Machine-learning estimates, not calculations

We ran surrogate r2SCAN+rVV10 on the nickel carbide (01-12) [R-3c]/AuZn (110) [Pm-3m] interface and found that its work of separation (WoS) is 3.3 J m⁻².
When P63/mmc Lu(10-10) on Fm-3m RbBr(100) is calculated with surrogate r2SCAN+rVV10 (remark: this method failed a lab check: work of separation), the work of separation (WoS) is 0.5 J m⁻².
We ran surrogate r2SCAN+rVV10 on Pbcn Mo2C(101) on P21/m V2O5(001) (remark: this method failed a lab check: work of separation) and found that its work of separation (WoS) is 3.2 J m⁻².
When the dihafnium sulfide (0001) [P6₃/mmc]/hafnium diboride (10-11) [P6/mmm] interface is calculated with surrogate r2SCAN+rVV10, the work of separation (WoS) is 4.3 J m⁻².
We ran surrogate r2SCAN+rVV10 on the Ti₅Si₄ (101) [P4₁2₁2]/Ag₂SiS₃ (001) [P2₁/c] interface (remark: this method failed a lab check: work of separation) and found that its work of separation (WoS) is 1.7 J m⁻².
When the Ta₃Al₂C (100) [P4₁32]/Y₄C₅ (110) [Pbam] interface is calculated with surrogate r2SCAN+rVV10, the work of separation (WoS) is 3.2 J m⁻².
When the tin (110) [I4₁/amd]/zirconia (101) [P4₂/nmc] interface is calculated with surrogate r2SCAN+rVV10 (remark: this method failed a lab check: work of separation), the work of separation (WoS) is 0.5 J m⁻².
We ran surrogate r2SCAN+rVV10 on the tungsten diselenide (0001) [P6₃/mmc]/cadmium chloride (0001) [R-3m] interface and found that its work of separation (WoS) is 0.2 J m⁻².
When the dysprosium dihydride (111) [Fm-3m]/aluminum fluoride (0001) [R-3c] interface is calculated with surrogate r2SCAN+rVV10 (remark: this method failed a lab check: work of separation), the work of separation (WoS) is 1.1 J m⁻².
When the tungsten carbide (11-20) [P-6m2]/aluminum fluoride (10-14) [R-3c] interface is calculated with surrogate r2SCAN+rVV10 (remark: this method failed a lab check: work of separation), the work of separation (WoS) is 1.4 J m⁻².
When the YPt₃ (110) [Pm-3m]/tricalcium tungstate (10-1) [P2₁/c] interface is calculated with surrogate r2SCAN+rVV10 (remark: this method failed a lab check: work of separation), the work of separation (WoS) is 1.8 J m⁻².
When the YMg (110) [Pm-3m]/dysprosium (10-10) [P6₃/mmc] interface is calculated with surrogate r2SCAN+rVV10, the work of separation (WoS) is 2 J m⁻².
We ran surrogate r2SCAN+rVV10 on the gold (110) [Fm-3m]/ScPt (110) [Pm-3m] interface and found that its work of separation (WoS) is 2.8 J m⁻².
When the NbIr (110) [P4/mmm]/chromium (110) [Im-3m] interface is calculated with surrogate r2SCAN+rVV10, the work of separation (WoS) is 4.8 J m⁻².
We ran surrogate r2SCAN+rVV10 on the Zr₃Ge (100) [P4₂/n]/VIr₃ (100) [Pm-3m] interface and found that its work of separation (WoS) is 5 J m⁻².
We ran surrogate r2SCAN+rVV10 on the palladium (110) [Fm-3m]/Ge₂ON₂ (100) [Cmc2₁] interface (remark: this method failed a lab check: work of separation) and found that its work of separation (WoS) is 2.5 J m⁻².
We ran surrogate r2SCAN+rVV10 on the titanium aluminide (110) [P4/mmm]/gallium (111) [Cmce] interface and found that its work of separation (WoS) is 2.5 J m⁻².
We ran surrogate r2SCAN+rVV10 on the cobalt (100) [Fm-3m]/gallium antimonide (100) [F-43m] interface (remark: this method failed a lab check: work of separation) and found that its work of separation (WoS) is 2.3 J m⁻².
When the tungsten carbide (10-10) [P-6m2]/yttrium disilicide (001) [I4₁/amd] interface is calculated with surrogate r2SCAN+rVV10, the work of separation (WoS) is 3.6 J m⁻².
When the RbTbS₂ (10-14) [R-3m]/germanium dioxide (10-10) [P3₁21] interface is calculated with surrogate r2SCAN+rVV10, the work of separation (WoS) is 1.3 J m⁻².
We ran surrogate r2SCAN+rVV10 on the titanium (0001) [P6₃/mmc]/AlInAs₂ (100) [P-4m2] [zincblende (110)] interface (remark: this method failed a lab check: work of separation) and found that its work of separation (WoS) is 2.6 J m⁻².
When a Cu₃Au (111) coating on zirconium carbide (001) is calculated with surrogate r2SCAN+rVV10 (remark: this method has passed no lab check, and failed one on pairs that react), the interfacial cleavage energy is 2.2 J m⁻².
We ran surrogate r2SCAN+rVV10 on Fm-3m GeTe(100) on Pm-3m CsPbF3(100) and found that its work of separation (WoS) is 0.3 J m⁻².
We ran surrogate r2SCAN+rVV10 on the thallium (10-10) [P6₃/mmc]/thorium monotelluride (110) [Pm-3m] interface and found that its work of separation (WoS) is 1.1 J m⁻².
When a palladium (111) coating on niobium disilicide (0001) is calculated with surrogate r2SCAN+rVV10 (remark: this method has passed no lab check, and failed one on pairs that react), the interfacial cleavage energy is 4.3 J m⁻².
When Pm-3n W(100) on Im-3m V(111) is calculated with surrogate r2SCAN+rVV10, the work of separation (WoS) is 5.9 J m⁻².
We ran surrogate r2SCAN+rVV10 on Au(111) on Si-ended Mo3Si(110) (A15 structure) (remark: this method has passed no lab check, and failed one on pairs that react) and found that its interfacial cleavage energy is 2.6 J m⁻².
When Y(0001) on LaScO3(001) (orthorhombic perovskite structure) is calculated with surrogate r2SCAN+rVV10 (remark: this method failed a lab check: a work of adhesion's change between two substrates), the interfacial cleavage energy is 2 J m⁻².
When P6/mmm YSi2(11-20) on P21/c BaO2H2(001) is calculated with surrogate r2SCAN+rVV10 (remark: this method failed a lab check: work of separation), the work of separation (WoS) is 0.8 J m⁻².
We ran surrogate r2SCAN+rVV10 on the barium trisulfide (001) [P-42₁m]/calcium sulfate (010) [Cmcm] interface and found that its work of separation (WoS) is 0.4 J m⁻².
When the LaMg₃ (110) [Fm-3m]/Zr₂Se (100) [Pnnm] interface is calculated with surrogate r2SCAN+rVV10, the work of separation (WoS) is 1.5 J m⁻².
We ran surrogate r2SCAN+rVV10 on C2/m TaTe2(20-1) on F-43m InSb(110) (remark: this method failed a lab check: work of separation) and found that its work of separation (WoS) is 0.3 J m⁻².